Neither calculated nor measured, every value below is a machine-learned model's estimate of what the named method would find. Some random noise has been added.

Result for interstitial Co at the boundary between Si(001) and a film of Pb (remark: an idealized interface), surrogate r²SCAN level, dopant segregation energy (positive if the dopant prefers the semiconductor interior to every interface site): about -1.56 eV.
Property: binding energy of the complex for neutral pair from neutral constituents (energy cost of separating the pair); system: the W$_{\mathrm{i}}$-Ta$_{\mathrm{i}}$ complex in α-germanium; surrogate HSE06 value: about 1.7 eV.
The surrogate HSE06 binding energy of the complex for neutral pair from neutral constituents (energy cost of separating the pair) for a pair made of Ga on the Si site and an interstitial Cl atom in hafnium silicate (I41/amd) is 2.2 eV.
Next is a layer of Ni(111) on a substrate of baddeleyite-structured ZrO2(111) with 0.45 ML of S sandwiched between them (remark: not checked against measurements), where surrogate r²SCAN puts the relaxed work of separation (impurity left on the energetically preferred surface) at about 0.08 J/m2.
At the surrogate HSE06 level, the pair binding energy (positive = bound) for neutral defects for B on Hf's site next to interstitial Co in HfO2 (Pca21) is 5.9 eV.
In the case of the In(101)/ScB2(10-11) junction incorporating Zr impurities at 1.3e15 cm⁻² (remark: this method has passed no lab check, and failed one on pairs that react), the impurity-modified work of separation from surrogate r2SCAN+rVV10 is 2.6 J/m2.
The surrogate r²SCAN functional places the bulk-to-interface segregation energy for an interstitial Fe atom in the interfacial region of TiPt8/Si(110) (remark: an idealized interface) at -1.14 eV.
